ML-r2SCAN with HSE06 band edges predicts that dimolybdenum boride on top of silicon(111), with segregated Se (remark: this method failed a lab check) has an n-type Schottky barrier height of 0.40 eV.